# Learned estimates of DFT results for real and hypothetical materials (not simulated directly)

formula, symmetry, method, absorption of a small sphere in water (700 to 1350 nm) [μm²/μm³]
Ba2Pd3Si5, P1, ML-r2SCAN, 6.53
HfTe, P-6m2, ML-r2SCAN, 3.85
Sc20Te3P2Ru15, P4/mmm, ML-r2SCAN, 7.97
BeLa4S5, C2/m, ML-r²SCAN+rVV10, 17.6
ScCo3O, Pm-3m, ML-r2SCAN, 4.02
HfTiSb, Pnma, ML-r2SCAN, 5.26
Ni2BeB3, Cmcm, ML-r2SCAN, 6.07
Ta2Ni2Mo3Ir15Rh21, C2/m, ML-r2SCAN, 2.06
Zn5As2Pd8Rh2, Pnnm, ML-r2SCAN, 4.66
Ba8RhAu2N, Cmmm, ML-r2SCAN, 10.6
Y2Hf2F5, C2/m, ML-r2SCAN, 5.09
MgAgBi2, I4/mmm, ML-r2SCAN, 3.78
Ti4PtAl, P4/mmm, ML-r2SCAN, 3.86
Zr2Ti3Al, R-3m, ML-r2SCAN, 4.23
MnTeS, P21/m, ML-r²SCAN+rVV10, 5.95
Sr6Y2In4Ga3Cu6, P-3, ML-r2SCAN, 5.80